A fitted model's guesses for real and hypothetical materials (not calculations).

crystal  space group  case  method  remark  transition level ε(0/-) measured from the VBM [eV]
B₄CN₃Rb  #194  Sr incorporated on the Rb sublattice (SrRb)  ML-HSE06  further charges may be stable  2.75
Ga₂Se₄Sr  #70  Se-site vacancy (VSe)  ML-DD-RSH-CAM  further charges may be stable  2.88
GeO₆Si₂  #15  Al incorporated on the Ge sublattice (AlGe)  ML-HSE06  further charges may be stable  1.45
NbHTeS  R3m  S on H's site  ML-HSE06  further charges may be stable  1.16
Mg₂O₄Si  #164  Li incorporated on the Mg sublattice (LiMg)  ML-DD-RSH-CAM  further charges may be stable  2.67
As₂Rh  #14  C incorporated on the As sublattice (CAs)  ML-r2SCAN with HSE06 band edges  further charges may be stable  0.03
BiGaTiS5  Pnma  Mg on Ga's site  ML-HSE06  further charges may be stable  0.09
GdPt₃Se₉Si  #8  Li incorporated on the Si sublattice (LiSi)  ML-HSE06  further charges may be stable  0.22
AlCu₂GaO₄  #164  As incorporated on the O sublattice (AsO)  ML-r2SCAN with HSE06 band edges  further charges may be stable  1.41
B₂LiN₄P  #121  Mg incorporated on the B sublattice (MgB)  ML-r2SCAN with HSE06 band edges  further charges may be stable  0.80
F₅GaSr  #20  Ni incorporated on the Ga sublattice (NiGa)  ML-HSE06  further charges may be stable  2.98
AgCd₂InS₄  #121  Au incorporated on the Cd sublattice (AuCd)  ML-HSE06  further charges may be stable  0.78
BaCa2Si3O9  P-1  Li on Ca's site  ML-r2SCAN with HSE06 band edges  further charges may be stable  1.72
I₃Re  #11  H interstitial (Hᵢ)  ML-HSE06  further charges may be stable  1.04
AgCu₂PS₄  #121  C incorporated on the S sublattice (CS)  ML-r2SCAN with HSE06 band edges  further charges may be stable  0.86
ZnWO4  P2/c  Nb on W's site  ML-HSE06  further charges may be stable  0.80
BiBrO₂Sr  #63  Nb incorporated on the Bi sublattice (NbBi)  ML-HSE06  further charges may be stable  3.91
Zn2SiO4  I-42d  Pt on Zn's site  ML-r2SCAN with HSE06 band edges  further charges may be stable  3.80
Ca₂N₃Ta  #15  Hf incorporated on the Ta sublattice (HfTa)  ML-r2SCAN with HSE06 band edges  further charges may be stable  0.40
Ag₂BaGeSe₄  #23  H interstitial (Hᵢ)  ML-r2SCAN+rVV10 with HSE06 band edges  further charges may be stable  0.06
Al₂Cu₂SeTe₃  #5  C incorporated on the Te sublattice (CTe)  ML-HSE06  further charges may be stable  0.13
As₄Ca₄GaLi  #8  vanadium incorporated on the Ga sublattice  ML-r2SCAN with HSE06 band edges  further charges may be stable  0.82
Cs₂Se₃Sn₂  #198  Sn-site vacancy (VSn)  ML-r2SCAN with HSE06 band edges  further charges may be stable  0.72
F₆LaOTa  #4  S incorporated on the F sublattice (SF)  ML-r2SCAN with HSE06 band edges  further charges may be stable  3.90